Surrogate-model predictions

ML-predicted HSE06 gives an extra, interstitial Na atom beside Y replacing a Zr atom in monoclinic ZrO2 (remark: shallow levels aren't counted) a position of the +1/0 level above the VBM of 0.36 eV.